Estimates from a network trained on simulations for materials that may not exist (not simulated directly):

[ML-HSE] Sr₂TiNb₂MoO₁₂ (space group P3): static εr = 18.6
[ML-PBEsol+U] TiZn₂O₄ (space group Fd3̄m): static εr = 15.3
[ML-r²SCAN] AgBiTe₂ (space group R3̄m): static εr = 108
[ML-r²SCAN] Mg₃ZnSe₄ (space group I4̄2m): static εr = 7.3
[ML-HSEsol] Zn₂Si₂AsSb₃ (space group C2): static εr = 13.9
[ML-HSE] CaSe (space group Fm3̄m): static εr = 10.7
[ML-r²SCAN] MgZnMo₂N₄ (space group Pm): static εr = 24.3
[ML-r²SCAN] NiTeO₂ (space group P1): static εr = 12.9
[ML-HSE] NbAs₄O₈F (space group P4mm): static εr = 8.1
[ML-r²SCAN and r²SCAN+rVV10] NbTl₂AgP₄Se₅S₄ (space group Fddd): static εr = 14.3
[ML-r²SCAN] SrSnV₂O₈ (space group C2/c): static εr = 9.4
[ML-r²SCAN+U and HSE06] V₇(PO₄)₆ (space group P1̄): static εr = 8.8
[ML-r²SCANh] Ra₂InSbO₆ (space group Fm3̄m): static εr = 16.5
[ML-r²SCANh] NaGaTe2 (space group I-42d): static εr = 9.3
[ML-r²SCAN] SnSeO₃ (space group P2₁/c): static εr = 12.9
[ML-r²SCAN+U and HSE06] BaScBSe4 (space group P21/m): static εr = 15.4
[ML-r²SCAN] Ti₃Zn₃GaRhO₁₂ (space group P1̄): static εr = 25.1
[ML-r²SCAN] BaZnO2 (space group Pna21): static εr = 13.5
[ML-r²SCAN] BaYbAgSeO₆ (space group P2₁/m): static εr = 16.3
[ML-r²SCAN and r²SCAN+rVV10] BaGaTeSe (space group I2₁2₁2₁): static εr = 14.9
[ML-r²SCAN] BeGa₄As₄S (space group R3m): static εr = 12.0
[ML-r²SCAN and r²SCAN+rVV10] Ca₄Te₃S (space group R3m): static εr = 6.27
[ML-r²SCAN+U and HSE06] Ba₁₂Mn₄Sb₇OsO₃₆ (space group C2/c): static εr = 21.0
[ML-r²SCAN and r²SCAN+rVV10] Bi₂MgTe₄ (space group Fd3̄m): static εr = 27.5
[ML-PBEsol+U] GeNbO₄ (space group Pna2₁): static εr = 37.8
[ML-r²SCAN] Cd₃BeSe₄ (space group R3): static εr = 9.9
[ML-r²SCAN and r²SCAN+rVV10] SrAs₂S₄ (space group P1): static εr = 14.5
[ML-HSE] RbNaZn₃O₄ (space group P31m): static εr = 9.4
[ML-r²SCAN] LaTiSbO₆ (space group P1): static εr = 18.2
[ML-r²SCAN and HSE06] CsCO₂N₆ (space group P1̄): static εr = 4.32
[ML-r²SCAN+U and HSE06] Ag₂TiO₃ (space group P6₃cm): static εr = 20.0
[ML-r²SCAN and r²SCAN+rVV10] BaSr₂AgSeBr₅ (space group P3̄1m): static εr = 7.6